These calculated values have been blurred a little, so none is exact

| compound | space group | system | method | remark | result |
|---|---|---|---|---|---|
| 4H-SiC | - | Si on C's site next to interstitial H | approximate HSE06 | - | +1/-1 level, VBM-referenced 2.07 eV |
| monoclinic HfO2 | P21/c | Y substituting for Hf beside a S atom occupying an O site | approximate HSE06 | a level of S_O–Y_Hf may be missing | +3/+1 level, VBM-referenced 1.55 eV |
| monoclinic ZrO2 | - | complex of substitutional C on the O sublattice and Mg substituting for Zr | approximate HSE06 | the host may rearrange around C_O–Mg_Zr(+6); C_O–Mg_Zr(+6) may not be converged | ε(+6/+4) − E_V 0.16 eV |
| wurtzite GaN | P63mc | Mn on the Ga site paired with a vacancy on the N site | approximate HSE06 | - | transition level above valence band (+3/+2) 0.09 eV |